# Predictions of a model fitted to DFT for possibly hypothetical materials (not simulated directly)

crystal	method	remark	electron injection barrier [eV]
single-layer Sb2Te3/Hf(0001)	ML-r2SCAN+rVV10 with HSE06 band edges	this method failed a lab check	-0.17
single-layer GaTe/NiSi2(110)	ML-r2SCAN+rVV10 with HSE06 band edges	this method failed a lab check	0.86
single-layer Sb2Te3/Ta(111)	ML-r2SCAN+rVV10 with HSE06 band edges	this method failed a lab check	0.02
single-layer MoSi2N4/VN(100)	ML-r2SCAN+rVV10 with HSE06 band edges	this method failed a lab check	0.17